# Machine-learning estimates for possibly hypothetical materials

Ag1 Cu1 Si1 Te4 Zn1 (I$\bar{4}$, tetragonal) by an ML model of an optimally tuned hybrid with spin-orbit coupling => predicted band gap E$_g$ 1.01 eV
Mg4Cd8Te9Se3 (P1) by an ML model of an optimally tuned hybrid with spin-orbit coupling => predicted band gap E$_g$ 2.25 eV
Ga2 N4 Sc1 Tl1 (I$\bar{4}$2m, tetragonal) by ML-HSE06 hybrid DFT => predicted band gap E$_g$ 2.01 eV
YNi2Ir (P4/mmm) by ML-HSE06 hybrid DFT => predicted band gap E$_g$ 0.00 eV